{"compound": "amorphous (HfO2)0.76(ZnO)0.24", "method": "ML-r²SCAN+rVV10", "remark": "a learned potential made the glass", "per-atom formation energy [eV/atom]": -3.3}
{"compound": "amorphous (Al2O3)0.349(SiO2)0.413(Y2O3)0.206(La2O3)0.032", "method": "ML-r²SCAN+rVV10", "remark": "a learned potential made the glass", "per-atom formation energy [eV/atom]": -3.4}
{"compound": "amorphous SnO2–Ga2O3–In2O3 (78 mol% SnO2, 11.6 mol% Ga2O3, 10.4 mol% In2O3)", "method": "ML-r²SCAN+rVV10", "remark": "a learned potential made the glass", "per-atom formation energy [eV/atom]": -1.8}
{"compound": "amorphous Hf0.62W0.25Zr0.13O1.17N0.72", "method": "ML-r²SCAN+rVV10", "remark": "a learned potential made the glass", "per-atom formation energy [eV/atom]": -2.6}
{"compound": "amorphous (Al2O3)0.46(ZrO2)0.409(GeO2)0.131", "method": "ML-r²SCAN+rVV10", "remark": "a learned potential made the glass", "per-atom formation energy [eV/atom]": -3.2}
{"compound": "amorphous (BaO)0.52(TiO2)0.48", "method": "ML-r²SCAN+rVV10", "remark": "a learned potential made the glass", "per-atom formation energy [eV/atom]": -3.3}
{"compound": "amorphous Fe59Pt24B17", "method": "ML-r2SCAN meta-GGA", "remark": "a learned potential made the glass", "per-atom formation energy [eV/atom]": -0.1}
{"compound": "amorphous Ta47Ir38Ge15 oxide", "method": "ML-r²SCAN+rVV10", "remark": "a learned potential made the glass", "per-atom formation energy [eV/atom]": -2.3}
{"compound": "amorphous (SiO2)0.723(ZnO)0.213(Al2O3)0.064", "method": "ML-r²SCAN+rVV10", "remark": "a learned potential made the glass", "per-atom formation energy [eV/atom]": -2.8}
{"compound": "amorphous Ti62Cu38 oxide", "method": "ML-r²SCAN+rVV10", "remark": "a learned potential made the glass", "per-atom formation energy [eV/atom]": -2.7}
{"compound": "amorphous (HfO2)0.552(Al2O3)0.227(SiO2)0.221", "method": "ML-r²SCAN+rVV10", "remark": "a learned potential made the glass", "per-atom formation energy [eV/atom]": -3.4}
{"compound": "Fe40Co34B26 glass (at.%)", "method": "ML-r2SCAN meta-GGA", "remark": "a learned potential made the glass", "per-atom formation energy [eV/atom]": 0.0}
{"compound": "Fe68Co8P24 glass (at.%)", "method": "ML-r2SCAN meta-GGA", "remark": "a learned potential made the glass", "per-atom formation energy [eV/atom]": -0.1}
{"compound": "amorphous (SiO2)0.63(K2O)0.233(P2O5)0.089(Na2O)0.048", "method": "ML-r²SCAN+rVV10", "remark": "a learned potential made the glass", "per-atom formation energy [eV/atom]": -2.7}
{"compound": "amorphous Si0.94Zr0.06O1.45N0.36", "method": "ML-r²SCAN+rVV10", "remark": "a learned potential made the glass", "per-atom formation energy [eV/atom]": -2.5}
{"compound": "amorphous Zr55Hf21Co12P12 oxide", "method": "ML-r²SCAN+rVV10", "remark": "a learned potential made the glass", "per-atom formation energy [eV/atom]": -3.4}
{"compound": "amorphous Ga29Te51Se20 (at.%)", "method": "ML-r²SCAN+rVV10", "remark": "a learned potential made the glass", "per-atom formation energy [eV/atom]": -0.3}
{"compound": "amorphous Si0.59Ca0.28B0.13O1.06N0.39", "method": "ML-r²SCAN+rVV10", "remark": "a learned potential made the glass", "per-atom formation energy [eV/atom]": -2.5}
{"compound": "Co52Ta32Al16 glass (at.%)", "method": "ML-r2SCAN meta-GGA", "remark": "a learned potential made the glass", "per-atom formation energy [eV/atom]": -0.1}
{"compound": "amorphous Ta19B15C66 (at.%)", "method": "ML-r2SCAN meta-GGA", "remark": "a learned potential made the glass", "per-atom formation energy [eV/atom]": 0.1}
{"compound": "amorphous (HfO2)0.883(Bi2O3)0.061(Nb2O5)0.056", "method": "ML-r²SCAN+rVV10", "remark": "a learned potential made the glass", "per-atom formation energy [eV/atom]": -3.4}
{"compound": "amorphous Ge44Te44Se12", "method": "ML-r²SCAN+rVV10", "remark": "a learned potential made the glass", "per-atom formation energy [eV/atom]": 0.0}
{"compound": "amorphous Ge10Sb24Te48Se18 (at.%)", "method": "ML-r²SCAN+rVV10", "remark": "a learned potential made the glass", "per-atom formation energy [eV/atom]": 0.0}
{"compound": "Fe89Co6P5 glass (at.%)", "method": "ML-r2SCAN meta-GGA", "remark": "a learned potential made the glass", "per-atom formation energy [eV/atom]": 0.1}
{"compound": "amorphous (BaO)0.71(TeO2)0.29", "method": "ML-r²SCAN+rVV10", "remark": "a learned potential made the glass", "per-atom formation energy [eV/atom]": -2.4}
{"compound": "amorphous (Nb2O5)0.261(HfO2)0.408(La2O3)0.148(TiO2)0.183", "method": "ML-r²SCAN+rVV10", "remark": "a learned potential made the glass", "per-atom formation energy [eV/atom]": -3.4}
{"compound": "amorphous Zn70W16Al14 oxide", "method": "ML-r²SCAN+rVV10", "remark": "a learned potential made the glass", "per-atom formation energy [eV/atom]": -2.0}
{"compound": "amorphous Fe65Al35 oxide", "method": "ML-r²SCAN+rVV10", "remark": "a learned potential made the glass", "per-atom formation energy [eV/atom]": -2.5}
{"compound": "amorphous Sb6Te94 (at.%)", "method": "ML-r²SCAN+rVV10", "remark": "a learned potential made the glass", "per-atom formation energy [eV/atom]": 0.1}
{"compound": "amorphous H42C37Ni17O4 at 1.978 g/cm³", "method": "ML-r²SCAN+rVV10", "remark": "a learned potential made the glass", "per-atom formation energy [eV/atom]": 0.1}
{"compound": "amorphous Si85La15 oxide", "method": "ML-r²SCAN+rVV10", "remark": "a learned potential made the glass", "per-atom formation energy [eV/atom]": -3.1}
{"compound": "amorphous (TiO2)0.87(BaO)0.13", "method": "ML-r²SCAN+rVV10", "remark": "a learned potential made the glass", "per-atom formation energy [eV/atom]": -3.4}